Learned estimates of DFT results for known or invented materials (not simulated directly)

amorphous Y49Ga41La10 oxynitride with 20% N by an ML model of a learned potential => ρ 4.97 g/cm³